- amorphous Zr0.47Hf0.41Ta0.12O2.06: ML-r2SCAN (remark: a learned potential made the glass) static dielectric constant 21.5
- BaSb2Zn in Aea2, No. 41: ML-r2SCAN, quasi-harmonic to first order mean linear thermal expansion at 300 K by r2SCAN 17.4 10⁻⁶/K
- crystalline W3Ru on amorphous Al2O3 with 4.5 O/nm² between them: ML-r2SCAN (remark: a learned potential made the glass) unrelaxed work of separation 2.14 J/m²
- I6O18Rb2Sn in R-3, No. 148: ML-r2SCAN electron effective mass 1.31 m_e
- Sr2Rh3Ru2B4 in Fmmm: ML-r2SCAN plasma frequency 3.24 eV
- Ca2NiZn in R3m, No. 160: ML-r2SCAN+rVV10 predicted band gap 0.00 eV
- TiMn18Zn6Co7O48 in Pca21: ML-r2SCAN+U bulk modulus 174 GPa
- IrMn6Ni in P-6m2, No. 187: ML-r2SCAN shear modulus 65 GPa